Machine-learning estimates for real and hypothetical materials (not simulated directly)

compound	theory	remark	threshold voltage shift [V]
amorphous SiO2/HfO2 with an oxide layer of 75% V and 25% Sc	ML-r2SCAN meta-GGA	a learned potential made the glass; this method failed a lab check; the HfO2 is largely crystalline	-0.181